Approximate values from a learned model for known or invented materials:

According to ML-HSE, BGa3O9SnSr (P2/c) has an ε_inf of 3.16.